Estimates, from a fitted model

For each compound: ML-estimated energy gap [eV]; ML-estimated electronic permittivity
Gd2AlSbO7 | 5.20, 3.95
K3SmBr6 | 4.80, 2.74
EuInO3 | 3.16, 4.43
K0.97Na0.03Bi | 0.25, 10.4
SbBiPbS4 | 1.23, 12.7
InSnAsO | 0.53, 12.4
SrTi0.15Ru0.85O3 | 0.54, 7.8
Tl1.98K0.02Te | 0.30, 18.9
NaTbS4 | 2.35, 5.5
Pb5SBr8 | 2.82, 6.1
CuGa0.4Cr0.6O2 | 2.94, 5.6
F2 | 6.13, 2.24
CrNiAsSe4 | 0.58, 13.7
Ce(CuTe)3 | 0.54, 12.9
Ga0.8In0.2As0.28Sb0.72 [No. 216] | 0.55, 14.0
Al0.32Ga0.68As | 1.85, 9.9
K2LiGdCl6 | 5.93, 2.75
C2Te0.32Se0.68I | 1.66, 5.1
Cs2Na0.9Li0.1YI6 | 3.91, 3.42
Sr3Bi2SeO9 | 2.83, 4.00
Ca0.8Sr0.2YCuO3 | 3.46, 4.17
TiAg2Se3 | 0.65, 12.5
Fe7NbP4O20 | 2.07, 3.54
Cs2Se2O7 | 4.92, 2.48